Values estimated by a neural network for known or invented materials (not simulated directly)

Compound & Space group & System & Theory & Remark & Result \\
\hline
Sr5GeSb2 & Pnma & - & ML-r2SCAN+rVV10 & - & electron effective mass m* 0.59 m0 \\
Zr₈SnGe₃Pd₈ & I4/mmm, No. 139 & - & ML-DFT-r2SCAN & - & rigidity modulus 53 GPa \\
B₅Pt₇(001) slab & Fmm2, No. 42 & - & ML-RPBE & - & RPBE ΔE_ads(*O) -0.11 eV \\
a-Se₀.₈₁Sb₀.₁₃Ge₀.₀₆ & - & - & ML-r2SCAN+rVV10 & a learned potential made the glass & formation energy E_f -0.04 eV/atom \\
Nb₂PdTe₆ (2L) & - & - & ML-r2SCAN+rVV10 & this method failed a lab check & interfacial work of separation 0.360 J/m^2 \\
Sc5Si3 on Si(111), with segregated W & - & - & ML-DFT-r2SCAN & - & interface energy E_int 0.64 J/m^2 \\
Cs₂AgH₃ & C2/c, No. 15 & - & ML-DFT-r2SCAN & - & electron effective mass m* 0.65 m0 \\
La₇ThNb₁₂Si₁₆(211) slab & P4/mmm, No. 123 & - & ML-DFT-r2SCAN & - & work function φ 3.42 eV \\
a-Ge₀.₄₇S₀.₃As₀.₂Se₀.₀₃ & - & - & ML-r2SCAN+rVV10 & a learned potential made the glass & density ρ 4.23 g/cm³ \\
ZrBaSe₄ & C2/m, No. 12 & absolute temperature 300 K & ML-r2SCAN+rVV10 & - & isotopically pure lattice thermal conductivity 1.76 W m⁻¹ K⁻¹ \\
Zn₂PdO₄ & Imma, No. 74 & - & ML-DFT-r2SCAN & - & B0 170 GPa \\
Na₃Ga₃O₅(OH)₂ & C2/c, No. 15 & absolute temperature 300 K & ML-DFT-r2SCAN & - & isotopically pure lattice thermal conductivity 2.42 W m⁻¹ K⁻¹ \\
junction between AlₓGa₁₋ₓSb (x = 0.875) and In₀.₃₁₂₅Ga₀.₆₈₇₅As₀.₄₃₇₅Sb₀.₅₆₂₅, (001) orientation, at the in-plane lattice constant of AlSb & - & - & ML-HSE06 + SOC & this method failed a lab check & valence band lineup (Al₀.₈₇₅Ga₀.₁₂₅Sb measured from In₀.₃₁₂₅Ga₀.₆₈₇₅As₀.₄₃₇₅Sb₀.₅₆₂₅) -0.29 eV \\
HfMn₃Pd₁₂ & P4/mmm, No. 123 & - & ML-DFT-r2SCAN & - & B0 169 GPa \\
La₂O₂Se (lanthanum oxyselenide) & I4/mmm, No. 139 & - & ML-DFT-r2SCAN & - & r2SCAN high-frequency relative permittivity 5.52 \\
MgMnZn₄Cu₄ & P2/m, No. 10 & - & ML-DFT-r2SCAN & - & estimated E_gap 0.00 eV \\